Estimates, from a fitted model

# ML-estimated band gap [electron volts]; ML-estimated thermal conductivity [W/mK]; ML-estimated bulk modulus [GPa]; ML-estimated Debye characteristic temperature [kelvin]
cubic GaAs₀.₇₈Sb₀.₂₂ (F4̄3m) is 0.93 12.2 69 320
GdCd₄B₂.₅₂As₀.₄₈O₁₀ is 3.77 1.94 123 363
erbium lutetium vanadium oxide Er₀.₃₂Lu₀.₆₈VO₄ is 3.65 6.3 141 409
zinc tin iridium sulfide ZnSnIr₂S₆ is 1.31 4.59 93 278
Li₃Br₀.₄₆I₀.₅₄O is 5.05 1.79 41.1 368
RbCl₀.₇₅Br₀.₂₅ is 7.66 2.03 16.2 159
Hg₀.₉₄Cd₀.₀₆BrCl is 3.43 0.388 15.2 109
yttrium zirconium sulfide Y₂ZrS₅ is 1.70 1.78 86 351
HTa2Cl3O13 is 4.92 1.64 23.5 250
NbSb₃O₄ is 1.21 11.0 64 294
Bi₂Br₂O₁₁S is 3.92 0.96 42.0 238
cubic strontium zinc bismuth nitride Sr₂.₈₅Zn₀.₁₅BiN (Pm3̄m) is 0.85 1.41 49.7 256
MnO1.4S0.6 is 3.60 2.89 91 412
Sn₀.₉Ge₀.₁Se is 0.84 0.90 34.4 190
La₀.₉₄Nd₀.₀₆NO₄ is 4.73 2.49 72 337
K₄Cs₄Fe₄S₂₁Ge₆ is 1.94 1.02 23.0 207
PrB₀.₃Te₆In₂.₇ is 0.87 0.50 31.9 162
sodium vanadium silver selenide Na₂VAgSe₄ is 1.33 0.69 21.0 151
Dy₄S₃O₆ is 2.78 2.90 106 341
orthorhombic Mg₀.₃Mn₀.₇GeN₂ (Pna2₁) is 2.68 8.7 158 563
potassium yttrium selenide KYSe₂ is 3.27 3.20 39.5 256
Nd₄Se₃N₄ is 1.25 3.77 95 296
Nd2Ge2Te7 is 0.43 0.68 35.0 173
MnNF is 2.78 4.76 78 413
vanadium cobalt selenide V₂CoSe₅ is 0.39 2.27 53 232
zinc iron oxide Zn₀.₉₆Fe₀.₀₄O is 3.34 17.7 144 421
In₃SiAg₃Se₈ is 1.63 0.51 37.7 175
gallium copper sulfide Ga₁.₈Cu₀.₄₉S₂.₅₁ is 2.52 3.77 72 337
BiNa0.06SSeTl0.94 is 0.36 0.57 38.5 165
cesium indium fluoride CsInF₄ is 6.91 1.93 36.1 242
GaP₀.₃₄Sb₀.₆₆ is 1.09 9.2 69 315
Sb₂CS₂F₆ is 3.88 0.87 14.6 180